Surrogate-model predictions for real and hypothetical materials.

We ran an ML model of the study of a defect (r²SCAN, against HSE06's band edges, with one trapped carrier's self-interaction removed) on a N-on-Si substitution (NSi) in strontium metasilicate [Pm-3m] (remark: further charges may be stable) and found that its E_form (mid-gap Fermi level, growth conditions favoring the defect) is 5.43 eV.